Learned estimates of DFT results (not first-principles results)

compound	space group	case	theory	ionization potential [eV]
triclinic Hf3La4O12 (01-2) surface	P-1	from the bulk band edges	ML-DFT-r2SCAN	6.0
monoclinic CrTlO4F (11-1) surface	C2/m	from the bulk band edges	ML-DFT-r2SCAN	8.7
tetragonal ReNaO4 (001) surface	I41/a	from the bulk band edges	ML-DFT-HSE06	8.9
tetragonal CuMgSi2O6 (112) surface	I4/mmm	from the bulk band edges	ML-DFT-r2SCAN	7.1
rhombohedral InV2LuSr4O12 (02-21) surface	R3	from the bulk band edges	ML-DFT-r2SCAN	6.2
orthorhombic MgSb2Se4 (210) surface	Pnma	from the bulk band edges	ML-DFT-r2SCAN	5.4
cubic In4SbP3 (110) surface	P-43m	from the bulk band edges	ML-DFT-r2SCAN	5.1
rhombohedral NaTi2As3O12 (41-56) surface	R-3	from the bulk band edges	ML-DFT-HSE06	9.3
orthorhombic AlY3O6 (100) surface	Pnnm	from the bulk band edges	ML-DFT-r2SCAN	5.9
monoclinic C13H13N (10-4) surface	P21	from the bulk band edges	ML-r²SCAN+rVV10	5.3
monoclinic ScBiK2Se4 (11-1) surface	P2/m	from the bulk band edges	ML-DFT-HSE06	4.8
cubic W3Sr4S7 (111) surface	Fm-3m	from the bulk band edges	ML-DFT-HSE06	3.6
cubic YRbCs2F6 (111) surface	Fm-3m	from the bulk band edges	ML-DFT-r2SCAN	6.2
Cu(IO3)(OH)	Pnma	(210) surface, from the bulk band edges	ML-DFT-r2SCAN	6.5
tetragonal Ga2CuAsSe2 (100) surface	I-4m2	from the bulk band edges	ML-DFT-r2SCAN	4.8
Cd3Te2Se	Cc	(010) surface, from the bulk band edges	ML-r²SCAN+rVV10	5.7